Properties predicted by machine learning:

ML-r2SCAN+rVV10 run on non-crystalline SiTeSe (atomic ratio Si:Te:Se = 15:52:33) (remark: a learned potential made the glass) finished: energy of formation from the elements = -0.08 eV per atom
ML-DFT-r2SCAN run on IrPtPd₆ [Fm3̄m] finished: predicted band gap = 0.00 eV